Approximate values: calculated results with some random noise added.

Here the barrier to long-range migration in three dimensions for magnesium hopping between interstitial positions in zinc telluride (ZnTe) (doubly positive) is given by approximate DFT-r2SCAN as 0.34 eV.
The approximate DFT-r2SCAN prediction for the E(Ge site, 6th atomic layer of Ge) − E(main interface site) of substitutional S on Ge or Si sites at the Si0.5Ge0.5/Ge(001) interface (1.55×10¹⁴ atoms/cm²) (remark: the alloy is an ordered stand-in) is about 0.24 eV.
The approximate DFT-HSE06 number for the metastable (-/0) level's depth below the conduction band minimum of F on O's site next to Zr on Hf's site in HfO2 (Pca21) is 1.10 eV.
The approximate PBE0 result for the (2-/0) level relative to the valence band maximum of the C_Si–C_Si center in beta-silicon nitride is 3.82 eV.
This section concerns Sr on Hf's site next to Y on Zr's site in HfZrO4 (Pc, an ordered alloy) (remark: the host may rearrange around Sr_Hf–Y_Zr(+1); the host may rearrange around Sr_Hf(+2)), whose binding energy of the complex ((Sr_Hf–Y_Zr)[+] formed from Sr_Hf[2+] + Y_Zr[-], positive means attraction) in approximate PBE0 is about 0.26 eV.
For the band offset CBM(second layer) − CBM(first layer) of In0.3125Ga0.6875As0.4375Sb0.5625/GaSb, coherently strained to (001)-oriented InAs, approximate HSE06 with spin–orbit coupling yields 0.2 eV.
